Estimates, from a fitted model

For each compound: ML-estimated Debye temperature Θ_D [K]; ML-estimated total thermal conductivity [W m⁻¹ K⁻¹]; ML-estimated bulk modulus [GPa]; ML-estimated formation enthalpy [eV/atom]; ML-estimated elastic modulus E [GPa]
LaPtIn5 = 222, 37.5, 73, -0.57, 92
Ba$_2$La(CuO$_2$)$_4$ = 343, 3.46, 106, -1.92, 120
FePd$_2$Sn$_2$ [#11] = 242, 13.7, 126, -0.39, 121
LuMg$_2$As [#225] = 293, 23.4, 63, -0.70, 94
TiPd$_2$Ge [#139] = 231, 7.5, 155, -0.67, 96